Zn2Ti3O8 [No. 212]
functional: ML-HSE06
predicted band-gap energy: 4.46 eV

YRh3Pd2 [No. 74]
functional: ML-r2SCAN
intrinsic resistivity at 300 K: 30.5 μΩ cm

Hf4GaSb3 [No. 146]
functional: ML-r2SCAN
bulk modulus K: 115 GPa

SiO2/HfO2 (amorphous, oxide dipole layer with Dy/Rb = 50/50)
functional: ML-r2SCAN
remark: a learned potential made the glass; this method failed a lab check; the HfO2 is largely crystalline
Vt shift: -1.199 V

Sm4VAsO10 [No. 5], (11-1) facet
functional: ML-r2SCAN
remark: 4f levels left out
ionization potential (IP): 5.48 eV

Pt3Mo/a-ZrO2 interface
functional: ML-r2SCAN
remark: a learned potential made the glass
unrelaxed Wad: 2.08 J/m2

monolayer TiS3 on Ru(10-11)
functional: ML-r2SCAN+rVV10 with HSE06 band edges
remark: this method failed a lab check
n-type Schottky barrier: 0.03 eV

Ti6FeTe2 [No. 189]
functional: ML-r2SCAN
Drude plasma energy ħΩ_p: 2.50 eV

Si0.5625Ge0.3125Sn0.125/Si1−xGex (x = 0.25) heterostructure on Si(001)
functional: ML-HSE06+SOC
remark: this method failed a lab check
ΔEv (Si0.5625Ge0.3125Sn0.125 relative to Si0.75Ge0.25): 0.50 eV

Hf2TiC3 [P-3m1]
functional: ML-r2SCAN
intrinsic resistivity at 300 K: 14.1 μΩ cm

GaTi3S6 [No. 148]
functional: ML-HSE06
predicted band-gap energy: 0.00 eV

ScTa3O9 [No. 11], neutral Vac_O center, O-rich
functional: ML-r2SCAN
ΔEf: 5.96 eV